At the ML-HSE06 + SOC level, the Hg$_{0.5625}$Cd$_{0.4375}$S$_{0.375}$Te$_{0.625}$/Zn$_{x}$Cd$_{1-x}$Te (x = 0.75) heterojunction, coherently strained to (001)-oriented In$_{0.875}$Al$_{0.125}$As (remark: this method failed a lab check) shows a band offset VBM(Hg$_{0.5625}$Cd$_{0.4375}$S$_{0.375}$Te$_{0.625}$) − VBM(Zn$_{0.75}$Cd$_{0.25}$Te) of 0.02 eV.

At the ML-HSE06 + SOC level, the AlAs$_{1-x}$P$_{x}$ (x = 0.3125)/ZnS$_{1-x}$Se$_{x}$ (x = 0.3125) heterojunction, coherently strained to (001)-oriented ZnSe (remark: this method failed a lab check) shows a band offset VBM(AlAs$_{0.6875}$P$_{0.3125}$) − VBM(ZnS$_{0.6875}$Se$_{0.3125}$) of 0.63 eV.

At the ML-HSE06 + SOC level, the Hg$_{0.3125}$Cd$_{0.4375}$Mg$_{0.25}$S/Al$_{x}$Ga$_{1-x}$As (x = 0.6875) heterojunction, coherently strained to (001)-oriented GaAs (remark: this method failed a lab check) shows a band offset VBM(Hg$_{0.3125}$Cd$_{0.4375}$Mg$_{0.25}$S) − VBM(Al$_{0.6875}$Ga$_{0.3125}$As) of -0.98 eV.

At the ML-HSE06 + SOC level, the In$_{x}$Ga$_{1-x}$As (x = 0.6875)/In$_{x}$Ga$_{1-x}$Sb (x = 0.1875) heterojunction, coherently strained to (110)-oriented AlSb (remark: this method failed a lab check) shows a band offset VBM(In$_{0.6875}$Ga$_{0.3125}$As) − VBM(In$_{0.1875}$Ga$_{0.8125}$Sb) of -0.48 eV.